At the ML-r²SCAN level, PdAuSnSb in P3m1 shows a cohesive energy of 3.61 eV per atom.
At the ML-r²SCAN+rVV10 level, Ca₂Fe₇Sn₅ in R3̄m shows a cohesive energy of 4.09 eV per atom.
At the ML-r²SCAN level, La₂Ni₄PtGe₃ in P4̄m2 shows a cohesive energy of 5.03 eV per atom.
According to ML-r²SCAN, RhLiZnGa in Pmmm has a cohesive energy of 3.30 eV per atom.
According to ML-r²SCAN, Y₃ZnGa₂ in P4/mmm has a cohesive energy of 3.83 eV per atom.
At the ML-r²SCAN level, Ti₂MoN in P4/nmm shows a cohesive energy of 5.98 eV per atom.
At the ML-r²SCAN level, Al6SnW2Au2 in C2/m shows a cohesive energy of 4.51 eV per atom.
At the ML-r²SCAN level, Hf₂TiNi₃PdAs₄ in Pm shows a cohesive energy of 5.05 eV per atom.